Predictions of a model fitted to DFT for real and hypothetical materials (not simulated directly).

With ML-DFT-PBEsol, we obtain for CaHf4Cd2Sn3O14 [P1] an energy of formation of -2.53 eV/atom.

Calculations on the point defect V_Hf (q = 0) in Ag2HfTeO6 [Fm-3m] (under hafnium-rich conditions) with ML-DFT-r2SCAN yield a defect formation energy of 14.85 eV.